Surrogate-model predictions

1. o-hafnia (#29), Be-Ca pair (Beᵢ–Ca_Hf): ML-predicted hybrid DFT (HSE06) E_b (isolated defects minus complex) for neutral pair from neutral constituents 7.59 eV